Approximate values from a learned model for real and hypothetical materials (not simulated directly)

Calculations on a (11-1)-oriented Sr2Pb3O8 surface [C2/m] (from the bulk band edges) with ML-DFT-r2SCAN yield an ionisation energy of 6.45 eV.
Calculations on the (114) face of americium(III) arsenate (AmAsO4) [I4_1/a] with ML-DFT-r2SCAN yield an ionisation energy of 5.63 eV.
With ML-r2SCAN+U, we obtain for Ba2CoMnRh2F14 [C2/c] a formation enthalpy of -2.83 eV per atom.
With ML-HSE06+D3, we obtain for Tm5PoGePt2 [R-3m] (remark: 4f levels left out) an estimated band gap of 0.00 eV.